Values estimated by a neural network for real and hypothetical materials (not calculations):

According to ML-r2SCAN meta-GGA, hexagonal Sn<sub>3</sub>CuCo<sub>2</sub>Mg<sub>3</sub> (space group P-62m) has an interband ε<sub>2</sub> averaged over 800–2500 nm of 36.

According to ML-r2SCAN meta-GGA, Th5Pt4Cd (space group Pbam) has an interband ε<sub>2</sub> averaged over 800–2500 nm of 51.

At the ML-r2SCAN meta-GGA level, orthorhombic AlMn<sub>5</sub>Sn<sub>6</sub> (space group Cmmm) shows an interband ε<sub>2</sub> averaged over 800–2500 nm of 47.

At the ML-r2SCAN meta-GGA level, monoclinic Sb<sub>2</sub>Au<sub>6</sub>In (space group C2/m) shows an interband ε<sub>2</sub> averaged over 800–2500 nm of 57.

At the ML-r2SCAN meta-GGA level, Ta2Nb6V (space group P-1) shows an interband ε<sub>2</sub> averaged over 800–2500 nm of 50.

At the ML-r2SCAN meta-GGA level, CaRhAl4Si2 (space group F-43m) shows an interband ε<sub>2</sub> averaged over 800–2500 nm of 21.

At the ML-r2SCAN meta-GGA level, monoclinic Os<sub>2</sub>Mo<sub>9</sub>Cr<sub>6</sub>V<sub>14</sub> (space group Cm) shows an interband ε<sub>2</sub> averaged over 800–2500 nm of 49.

According to ML-r2SCAN meta-GGA, Mn2Se3 (space group Pm) has an interband ε<sub>2</sub> averaged over 800–2500 nm of 18.

At the ML-r2SCAN meta-GGA level, trigonal Mg<sub>2</sub>Y<sub>4</sub>La<sub>4</sub>Se<sub>5</sub>S<sub>5</sub> (space group P3m1) shows an interband ε<sub>2</sub> averaged over 800–2500 nm of 19.

At the ML-r2SCAN meta-GGA level, Mg3CuSn2 (space group Ibam) shows an interband ε<sub>2</sub> averaged over 800–2500 nm of 21.

At the ML-r2SCAN meta-GGA level, monoclinic AuLiCu (space group P2<sub>1</sub>/m) shows an interband ε<sub>2</sub> averaged over 800–2500 nm of 37.

At the ML-r2SCAN meta-GGA level, hexagonal Ru<sub>6</sub>TiSn (space group P6<sub>3</sub>/mmc) shows an interband ε<sub>2</sub> averaged over 800–2500 nm of 62.

According to ML-r2SCAN meta-GGA, RhRuAl2 (space group P4/mmm) has an interband ε<sub>2</sub> averaged over 800–2500 nm of 13.

According to ML-r2SCAN meta-GGA, cubic PdRhTiMg (space group F-43m) has an interband ε<sub>2</sub> averaged over 800–2500 nm of 33.

According to ML-r2SCAN meta-GGA, tetragonal Au<sub>4</sub>Ag<sub>2</sub>CuSc<sub>15</sub>Ca<sub>8</sub> (space group I4mm) has an interband ε<sub>2</sub> averaged over 800–2500 nm of 36.

According to ML-r2SCAN meta-GGA, tetragonal AlMo<sub>2</sub>V (space group P4<sub>2</sub>/mmc) has an interband ε<sub>2</sub> averaged over 800–2500 nm of 59.

At the ML-r2SCAN+rVV10 level, monoclinic RhTl<sub>3</sub>Se<sub>3</sub> (space group P2<sub>1</sub>/m) shows an interband ε<sub>2</sub> averaged over 800–2500 nm of 8.

At the ML-r2SCAN meta-GGA level, rhombohedral Ga<sub>2</sub>Tc<sub>2</sub>Cr<sub>3</sub> (space group R3m) shows an interband ε<sub>2</sub> averaged over 800–2500 nm of 32.

At the ML-r2SCAN meta-GGA level, Sc5Si4 (space group P63/mcm) shows an interband ε<sub>2</sub> averaged over 800–2500 nm of 27.

According to ML-r2SCAN meta-GGA, trigonal AlGaAg<sub>5</sub> (space group P-31m) has an interband ε<sub>2</sub> averaged over 800–2500 nm of 34.

According to ML-r2SCAN meta-GGA, rhombohedral Sn<sub>2</sub>Au<sub>2</sub>Ir<sub>3</sub> (space group R-3m) has an interband ε<sub>2</sub> averaged over 800–2500 nm of 34.

At the ML-r2SCAN meta-GGA level, triclinic FeCr<sub>2</sub>V<sub>10</sub>ScGe<sub>5</sub> (space group P1) shows an interband ε<sub>2</sub> averaged over 800–2500 nm of 43.

At the ML-r2SCAN meta-GGA level, orthorhombic Ag<sub>4</sub>CuIrY<sub>2</sub> (space group Amm2) shows an interband ε<sub>2</sub> averaged over 800–2500 nm of 34.

According to ML-r2SCAN meta-GGA, trigonal Al<sub>6</sub>RhZr<sub>2</sub> (space group P-3m1) has an interband ε<sub>2</sub> averaged over 800–2500 nm of 40.

According to ML-r2SCAN meta-GGA, trigonal ordered MgAl<sub>0.5</sub>In<sub>10.5</sub> (space group P-31m) has an interband ε<sub>2</sub> averaged over 800–2500 nm of 94.

According to ML-r2SCAN meta-GGA, Ca2Zn7Ni4Mo7 (space group C2/m) has an interband ε<sub>2</sub> averaged over 800–2500 nm of 46.

According to ML-r2SCAN meta-GGA, tetragonal Ga<sub>4</sub>CuRh<sub>3</sub>Ca<sub>2</sub> (space group P-4m2) has an interband ε<sub>2</sub> averaged over 800–2500 nm of 48.

According to ML-r2SCAN meta-GGA, tetragonal PtIrPdNb (space group I-4m2) has an interband ε<sub>2</sub> averaged over 800–2500 nm of 36.

At the ML-r2SCAN meta-GGA level, monoclinic Zr<sub>2</sub>GeRu<sub>3</sub> (space group P2/m) shows an interband ε<sub>2</sub> averaged over 800–2500 nm of 23.

According to ML-r2SCAN meta-GGA, EuAg2Si2 (space group I4/mmm) has an interband ε<sub>2</sub> averaged over 800–2500 nm of 26.

According to ML-r2SCAN meta-GGA, tetragonal AlLa<sub>5</sub>Ge<sub>2</sub> (space group I4/mcm) has an interband ε<sub>2</sub> averaged over 800–2500 nm of 38.

At the ML-r2SCAN meta-GGA level, Zn6Fe5Re2Au18 (space group P31m) shows an interband ε<sub>2</sub> averaged over 800–2500 nm of 58.